## (101)-oriented FeAgSe2 surface (I-42d), from the bulk band edges
ML-r²SCAN results
ionization potential: 6.02 eV

## (0001)-oriented V2Ta2SrO11 surface (R-3m), from the bulk band edges
ML-HSE06 results
ionization potential: 6.64 eV